Surrogate-model predictions

4H-SiC (space group P6₃mc), complex of vanadium at an interstitial site and S on the C site by estimated DFT-HSE06 (remark: shallow levels aren't counted) -> donor level (+1/0) above E_v 2.79 eV
zinc-blende GaAs, Zn–Ag defect pair (ZnGa–AgGa) by estimated DFT-HSE06 -> complex binding energy (neutral pair from neutral constituents, positive if bound) 0.17 eV